Pr8Mo8Br7ClO32 (space group P-1), Br vacancy, in the growth that favours it most / ML-r²SCAN with HSE06 band edges (remark: further charges may be stable) / formation energy with Fermi level in mid gap: 0.3 eV
fergusonite HoNbO4, interstitial Nb, in the growth limit that most favours this defect / ML-r²SCAN with HSE06 band edges (remark: further charges may be stable) / formation energy with Fermi level in mid gap: 0.8 eV
Cd4ZnBe3S8 (space group P-4), substitutional Na impurity at the Cd site / an ML model of the study of a defect (r²SCAN+rVV10, against HSE06's band edges, with one trapped carrier's self-interaction removed) (remark: further charges may be stable) / defect's formation energy in mid-gap, under the growth that favours it: 0.2 eV
Nb2RuPdSn2 (space group I-42d), substitutional As impurity at the Pd site, in the growth limit that most favours this defect / ML-r²SCAN with HSE06 band edges (remark: further charges may be stable) / formation energy with Fermi level in mid gap: 0.8 eV
Ag3SbSe4 (space group Pmn2_1), Ag vacancy, in the growth limit that most favours this defect / ML-r²SCAN+rVV10 with HSE06 band edges (remark: further charges may be stable) / formation energy with Fermi level in mid gap: 0.4 eV
GdSbAt3 (space group P-3), Mg on Sb's site / an ML model of the study of a defect (r²SCAN+rVV10, against HSE06's band edges) (remark: further charges may be stable) / defect's formation energy in mid-gap, under the growth that favours it: 1.0 eV
MgZn2S3 (space group Imm2), interstitial H, in the growth that favours it most / ML-r²SCAN with HSE06 band edges (remark: further charges may be stable) / formation energy with Fermi level in mid gap: 2.0 eV
KCu2NbSe4 (space group Ama2), interstitial H, in the growth that favours it most / ML-r²SCAN+rVV10 with HSE06 band edges (remark: further charges may be stable) / formation energy with Fermi level in mid gap: 1.8 eV
AuI (space group P3_221), H interstitial defect / an ML model of the study of a defect (r²SCAN+rVV10, against HSE06's band edges, with one trapped carrier's self-interaction removed) (remark: further charges may be stable) / defect's formation energy in mid-gap, under the growth that favours it: 1.6 eV
CsCu2TaSe4 (space group Ama2), substitutional Ti impurity at the Ta site / an ML model of the study of a defect (r²SCAN+rVV10, against HSE06's band edges) (remark: further charges may be stable) / defect's formation energy in mid-gap, under the growth that favours it: -0.2 eV
In2Sn3Hg3Se3S5 (space group Ama2), Hg vacancy, in the growth that favours it most / ML-r²SCAN with HSE06 band edges (remark: further charges may be stable) / formation energy with Fermi level in mid gap: 0.5 eV
HfZr2AlAsSe4S6 (space group Cc), Hf on the Zr site, in the growth limit that most favours this defect / ML-r²SCAN with HSE06 band edges (remark: further charges may be stable) / formation energy with Fermi level in mid gap: -0.1 eV
orthorhombic Ca2Sn, substitutional Y impurity at the Ca site, in the growth limit that most favours this defect / ML-r²SCAN with HSE06 band edges (remark: further charges may be stable) / formation energy with Fermi level in mid gap: 0.0 eV
CaB2S4 (space group Cc), interstitial Ca, in the growth limit that most favours this defect / ML-r²SCAN+rVV10 with HSE06 band edges (remark: further charges may be stable) / formation energy with Fermi level in mid gap: 3.8 eV
ordered Mg0.25Zn0.75Se (space group P-43m), substitutional Al impurity at the Mg site, in the growth limit that most favours this defect / ML-r²SCAN with HSE06 band edges (remark: further charges may be stable) / formation energy with Fermi level in mid gap: -0.5 eV
Na2CuAsSe4 (space group I-4), H interstitial defect / an ML model of the study of a defect (r²SCAN, against HSE06's band edges) (remark: further charges may be stable) / defect's formation energy in mid-gap, under the growth that favours it: 1.4 eV
Cu2MnSiTe3Se (space group Cm), Mn vacancy, in the growth limit that most favours this defect / ML-r²SCAN+rVV10 with HSE06 band edges (remark: further charges may be stable) / formation energy with Fermi level in mid gap: 0.1 eV
YSiS3 (space group P2_1/c), substitutional F impurity at the S site, in the growth limit that most favours this defect / ML-r²SCAN+rVV10 with HSE06 band edges (remark: further charges may be stable) / formation energy with Fermi level in mid gap: 1.1 eV
HfS2 (space group P-3m1), substitutional N impurity at the S site, in the growth limit that most favours this defect / ML-r²SCAN+rVV10 with HSE06 band edges (remark: further charges may be stable) / formation energy with Fermi level in mid gap: 1.0 eV
GeS2 (space group Fdd2), P on S's site, in the growth that favours it most / ML-r²SCAN+rVV10 with HSE06 band edges (remark: further charges may be stable) / formation energy with Fermi level in mid gap: 1.2 eV
TiO2 (space group C2), interstitial O, in the growth limit that most favours this defect / ML-r²SCAN with HSE06 band edges (remark: further charges may be stable) / formation energy with Fermi level in mid gap: 2.0 eV
Cd7Cu7Si9Ag7GeSe34 (space group P31m), Cd vacancy, in the growth limit that most favours this defect / ML-r²SCAN+rVV10 with HSE06 band edges (remark: further charges may be stable) / formation energy with Fermi level in mid gap: 0.5 eV
Lu2W3O12 (space group R-3c), Cu interstitial defect / an ML model of the study of a defect (r²SCAN, against HSE06's band edges) (remark: further charges may be stable) / defect's formation energy in mid-gap, under the growth that favours it: 1.0 eV
CdAl2S4 (space group I-4), substitutional Hg impurity at the Al site / an ML model of the study of a defect (r²SCAN+rVV10, against HSE06's band edges) (remark: further charges may be stable) / defect's formation energy in mid-gap, under the growth that favours it: 0.7 eV
Zn2SnO4 (space group Imma), interstitial Zn, in the growth limit that most favours this defect / ML-r²SCAN with HSE06 band edges (remark: further charges may be stable) / formation energy with Fermi level in mid gap: -0.1 eV
Sr2Si3O8 (space group P21), interstitial Si, in the growth that favours it most / ML-r²SCAN with HSE06 band edges (remark: further charges may be stable) / formation energy with Fermi level in mid gap: 3.0 eV
SrSiO3 (space group P2_12_12_1), substitutional Al impurity at the Si site / an ML model of the study of a defect (r²SCAN, against HSE06's band edges) (remark: further charges may be stable) / defect's formation energy in mid-gap, under the growth that favours it: 0.5 eV
Ba2GeF8 (space group C2/m), interstitial Ba, in the growth limit that most favours this defect / ML-r²SCAN with HSE06 band edges (remark: further charges may be stable) / formation energy with Fermi level in mid gap: 2.4 eV
Sr3ScFeO6 (space group P3m1), interstitial O, in the growth that favours it most / ML-r²SCAN with HSE06 band edges (remark: further charges may be stable) / formation energy with Fermi level in mid gap: 1.3 eV
Cu4SbAsP2O14 (space group P4/mmm), interstitial O, in the growth limit that most favours this defect / ML-r²SCAN with HSE06 band edges (remark: further charges may be stable) / formation energy with Fermi level in mid gap: 2.5 eV
Ac2MgSnO6 (space group P21/c), Sb on Sn's site / an ML model of the study of a defect (r²SCAN, against HSE06's band edges) (remark: further charges may be stable) / defect's formation energy in mid-gap, under the growth that favours it: -0.6 eV
In2TiO5 (space group Pnma), substitutional H impurity at the O site, in the growth limit that most favours this defect / ML-r²SCAN with HSE06 band edges (remark: further charges may be stable) / formation energy with Fermi level in mid gap: -0.5 eV